Estimated by a model fitted to DFT

surrogate r2SCAN+rVV10 gives a film of Ru (0001) on TiAl (110) a work per unit area to separate the interface into two free surfaces of 4.71 J/m².
surrogate r2SCAN+rVV10 gives a film of Sn (101) on AgInS2 (101) (remark: this method failed a lab check: work of separation) a work per unit area to separate the interface into two free surfaces of 0.73 J/m².
surrogate r2SCAN+rVV10 predicts that a film of BaF2 (110) on Te (10-10) has a work per unit area to separate the interface into two free surfaces of 0.35 J/m².
surrogate r2SCAN+rVV10 predicts that a film of PtCoO2 (0001) on NbTe2 (20-1) has a work per unit area to separate the interface into two free surfaces of 2.68 J/m².
surrogate r2SCAN+rVV10 predicts that a film of NaYS2 (10-14) on GaP (110) has a work per unit area to separate the interface into two free surfaces of 0.64 J/m².
surrogate r2SCAN+rVV10 gives Fm-3m NaBr(100) on Pa-3 RuSe2(100) a work per unit area to separate the interface into two free surfaces of 0.55 J/m².
surrogate r2SCAN+rVV10 gives a film of Pd2B (110) on Co2FeAl (100) a work per unit area to separate the interface into two free surfaces of 3.41 J/m².
surrogate r2SCAN+rVV10 predicts that a film of TiIr3 (111) on HgIn (10-14) has a work per unit area to separate the interface into two free surfaces of 2.58 J/m².
surrogate r2SCAN+rVV10 gives R32 Ni3S2(10-11) on Fd-3m ZnCr2O4(100) (remark: this method failed a lab check: work of separation) a work per unit area to separate the interface into two free surfaces of 1.33 J/m².
surrogate r2SCAN+rVV10 gives Zn(0001) on Na2O(111) (antifluorite structure) (remark: this method failed a lab check: a work of adhesion's change between two substrates) a reversible work per unit area to separate the interface into two free surfaces of 0.64 J/m².
surrogate r2SCAN+rVV10 predicts that a film of AlP (110) on Cu2SiSe3 (010) has a work per unit area to separate the interface into two free surfaces of 1.78 J/m².
surrogate r2SCAN+rVV10 predicts that a film of NdGaO3 (001) on LaGaO3 (100) has a work per unit area to separate the interface into two free surfaces of 3.15 J/m².